compound; method; remark; electron barrier height [eV]
SiGe3/a-Ta0.6Dy0.4O2.1 interface; ML-r2SCAN with hybrid band edges; "a learned potential made the glass; this method failed a lab check; 4f levels left out"; 1.79
GaN/a-ErScO3 interface; ML-r2SCAN with hybrid band edges; "a learned potential made the glass; this method failed a lab check; 4f levels left out"; 1.55
Si3Ge/a-Ta0.6Sn0.4O2.3 interface; ML-r2SCAN with hybrid band edges; "a learned potential made the glass; this method failed a lab check"; 0.60
GaN/a-Ge2Er2O7 interface; ML-r2SCAN with hybrid band edges; "a learned potential made the glass; this method failed a lab check; 4f levels left out"; 1.35
single-layer WS2/a-Ba2O3 interface; ML-r2SCAN with hybrid band edges; "a learned potential made the glass; this method failed a lab check"; 2.75
Ge/a-AlGaO3 interface; ML-r2SCAN with hybrid band edges; "a learned potential made the glass; this method failed a lab check"; 1.29
GaN/a-Zr0.9Sr0.1O1.9 interface; ML-r2SCAN with hybrid band edges; "a learned potential made the glass; this method failed a lab check"; 1.50
amorphous Tb0.7Hf0.3O1N0.43 on SiGe3; ML-r2SCAN with hybrid band edges; "a learned potential made the glass; this method failed a lab check; 4f levels left out"; 1.75
single-layer WS2/a-NdO1.29N0.14 interface; ML-r2SCAN with hybrid band edges; "a learned potential made the glass; this method failed a lab check; 4f levels left out"; 2.70
single-layer WSe2/a-SrO interface; ML-r2SCAN with hybrid band edges; "a learned potential made the glass; this method failed a lab check"; 2.22
amorphous Nb0.7N0.3O1.3 on monolayer WSe2; ML-r2SCAN with hybrid band edges; "a learned potential made the glass; this method failed a lab check"; -0.61
amorphous Hf2Sb2O9 on GaN; ML-r2SCAN with hybrid band edges; "a learned potential made the glass; this method failed a lab check"; 0.60